Calculated results with some random noise added

{"compound": "polar orthorhombic HfO2", "system": "C on O's site next to N on O's site", "method": "approximate HSE06", "energy released by the reaction C_O(+1) + N_O(-1) → C_O–N_O(0) [eV]": 1.75}